According to ML-r2SCAN+U, Eu2NiSi2O7 (P-421m) (at 300 K) has a frequency below which heat is carried (90%) of 168 cm-1.